Estimates, from a fitted model

Each compound, then its ML-estimated Debye temperature Θ_D [K]
Si0.4Ge0.6O2 | 440
MnNiAl5 | 540
Al0.2Re3Ge6.8 | 420
Sr3N2 | 290
La(Mn3Ru)4 | 340
SiO4 [C2/c] | 350
BaRe2GeC | 260
Au0.52Pt0.48Te2 [P-3m1] | 190
La3GeSb5 | 220
Sc3GeO2 | 530
ZnNi2Sb2 | 280
LaMn3Ru4I12 | 140
K2V3As3 | 240
Ni4Sb11.26Sn0.74 | 260
HfCo2In9 | 210
Ho21Ag8Bi7C12 [Fm-3m] | 250
Nb0.89Hf0.11OsSb | 300
Y3Ni2B2O3 | 460
Mn4Rh3 | 380
DyGe2Pt2 | 200
Mo5Si0.39B2.61 | 550
Eu2Si2Ge | 280
PrAl3Pt | 340
Ca7Cr4SnGe6O27 | 570
RbTe2O6 | 340
Hf3Ga7 | 320
Ta7Fe6B8 | 540
Hf4Pd2O | 180
LiAl0.05Ag2Ge0.95 [Fm-3m] | 230
Na3Zn2SbO6 [C2/m] | 480
Li0.276Cu0.024TaSe2 | 200
W4Al20Se | 440